We note that Ni₂HoB₂N has an ML-estimated elastic constant c33 of 320 GPa.